Estimates for ideal, clean interfaces

Task: estimate the estimated r²SCAN+rVV10 result for P4/mmm CoPt(001) on P-3m1 CaZn2As2(10-11) (remark: this method failed a lab check: work of separation).
Answer: work of separation 2.28 J/m²

Task: estimate the estimated r²SCAN+rVV10 result for Ta5B6(010) [Cmmm]/MgS(100) [Fm-3m] (remark: this method failed a lab check: work of separation).
Answer: work of separation 0.66 J/m²

Task: estimate the estimated r²SCAN+rVV10 result for W5Si3(100) [I4/mcm]/Cu15Si4(100) [I-43d].
Answer: work of separation 3.35 J/m²

Task: estimate the estimated r²SCAN+rVV10 result for PdAs2(100) [Pa-3]/HfSi2(010) [Cmcm].
Answer: work of separation 2.72 J/m²

Q: What does estimated r²SCAN+rVV10 give for Ca(111) [Fm-3m]/RbErO2(0001) [R-3m] (remark: this method failed a lab check: work of separation)?
A: The work of separation is 0.15 J/m².

Q: What does estimated r²SCAN+rVV10 give for Ti2O3(0001) [R-3c]/Ir(100) [Fm-3m]?
A: The work of separation is 3.38 J/m².

Task: estimate the estimated r²SCAN+rVV10 result for GaN(11-20) [P63mc]/CdP2(110) [Pna21].
Answer: work of separation 0.88 J/m²

Task: estimate the estimated r²SCAN+rVV10 result for NiSb(10-11) [P63/mmc]/AuSn4(001) [Ccce].
Answer: work of separation 1.9 J/m²

Task: estimate the estimated r²SCAN+rVV10 result for SrRuO3(010) [Pnma]/MgAs4(100) [P41212] (remark: this method failed a lab check: work of separation).
Answer: work of separation 1.45 J/m²

Q: What does estimated r²SCAN+rVV10 give for the Ta(110)/TaN(10−10) (tungsten carbide structure) interface (remark: this method has passed no lab check, and failed one on pairs that react)?
A: The work of separation is 4.15 J/m².

Q: What does estimated r²SCAN+rVV10 give for MgB2(10-11) [P6/mmm]/TiSi2(111) [Fddd]?
A: The work of separation is 2.02 J/m².

Q: What does estimated r²SCAN+rVV10 give for CaAg(111) [Cmcm]/V6Si5(010) [Ibam]?
A: The work of separation is 2.11 J/m².

Q: What does estimated r²SCAN+rVV10 give for Cmcm ZrSi2(010) on F-43m TiPtGe(100) (remark: this method failed a lab check: work of separation)?
A: The work of separation is 3.44 J/m².

Q: What does estimated r²SCAN+rVV10 give for the Hf(0001)/Al-terminated LiAlO2(101) (γ-LiAlO2 structure) interface (remark: this method failed a lab check: a work of adhesion's change between two substrates)?
A: The work of separation is 2.36 J/m².

Task: estimate the estimated r²SCAN+rVV10 result for Ta5B6(010) [Cmmm]/TiH2(101) [I4/mmm].
Answer: work of separation 3.48 J/m²

Task: estimate the estimated r²SCAN+rVV10 result for Li3PO4(101) [Pnma]/MgGeAs2(100) [I-42d].
Answer: work of separation 0.78 J/m²

Task: estimate the estimated r²SCAN+rVV10 result for PdCoO2(0001) [R-3m]/V3Sn(100) [Pm-3n].
Answer: work of separation 5.04 J/m²

Q: What does estimated r²SCAN+rVV10 give for Sn(100) [I41/amd]/SrPd5(11-21) [P6/mmm]?
A: The work of separation is 2.72 J/m².

Q: What does estimated r²SCAN+rVV10 give for PtIn2(111) [Fm-3m]/RbLuS2(10-14) [R-3m] (remark: this method failed a lab check: work of separation)?
A: The work of separation is 0.61 J/m².

Q: What does estimated r²SCAN+rVV10 give for I-43d Cu15Si4(110) on P213 PtAl(110)?
A: The work of separation is 3.29 J/m².

Q: What does estimated r²SCAN+rVV10 give for Ru2B3(10-12) [P63/mmc]/TaO2(110) [P42/mnm]?
A: The work of separation is 2.46 J/m².

Task: estimate the estimated r²SCAN+rVV10 result for YSF(10-10) [P63/mmc]/Al2O3(0001) [R-3c].
Answer: work of separation 0.79 J/m²

Q: What does estimated r²SCAN+rVV10 give for Rh(110) [Fm-3m]/CaCrO4(100) [I41/amd] (remark: this method failed a lab check: work of separation)?
A: The work of separation is 1.28 J/m².

Q: What does estimated r²SCAN+rVV10 give for CsPbF3(110) [Pm-3m]/AlTaO4(010) [Pbcn]?
A: The work of separation is 1.05 J/m².